Estimated by a model fitted to DFT

hexagonal TaB2 (10-11) on rhombohedral NiS (11-20) was studied in estimated r2SCAN+rVV10, where its interfacial work of separation equals 1.98 J m-2.

Within estimated r2SCAN+rVV10, cubic SnF3 (110) on cubic Mg2Sn (110) is found to have an interfacial work of separation of 1.84 J m-2.

hexagonal ScTe (10-11) on face-centered cubic Rh (111) was studied in estimated r2SCAN+rVV10, where its interfacial work of separation equals 3.6 J m-2.

Within estimated r2SCAN+rVV10, rhombohedral Ni3Se2 (10-11) on cubic Ar (100) (remark: this method failed a lab check: work of separation) is found to have an interfacial work of separation of 0.15 J m-2.

L21 Co2MnSn (111) on CsCl-type ErMg (110) was studied in estimated r2SCAN+rVV10, where its interfacial work of separation equals 3.64 J m-2.

Within estimated r2SCAN+rVV10, tetragonal V3B2 (100) on orthorhombic MgB4 (001) (remark: this method failed a lab check: work of separation) is found to have an interfacial work of separation of 4.54 J m-2.

Within estimated r2SCAN+rVV10, the Ir (001)/polar orthorhombic hafnia-type HfO2 (100) interface (remark: this method failed a lab check: a work of adhesion's change between two substrates) is found to have an interfacial work of separation of 1.98 J m-2.

tetragonal MnIr (112) on hexagonal Hf5Ge3 (10-10) was studied in estimated r2SCAN+rVV10, where its interfacial work of separation equals 4.45 J m-2.